Estimates, from a fitted model

Table. ML-estimated band gap [eV].
K2GeO3 4.8
SmK3As2O8 5.2
Ag3NaCs2C6N6 (space group P-31m, #162) 3.8
Ba3AsN 1.1
Na5GeSb3 (space group P21/c, #14) 0.9
K1.92Li0.08Mo2Se2O11 3.3
zinc platinum selenide ZnPt2Se3 0.9
Na0.95Li0.05SbP2S6 2.4